Predictions of a model fitted to DFT for possibly hypothetical materials:

As₆Sb₅Ta₇Te (space group P4̄m2) by ML-DFT (LDA) → compression modulus 145 GPa
C₈CuV₁₅ (space group Cm) by ML-DFT-r2SCAN → compression modulus 228 GPa
GaLaRh₄Sb₄ (space group P4/mmm) by ML-DFT-r2SCAN → compression modulus 121 GPa
Ag₁₆Al₈Ga₇S₃₂Sc (space group I4̄) by ML-DFT-r2SCAN → compression modulus 67 GPa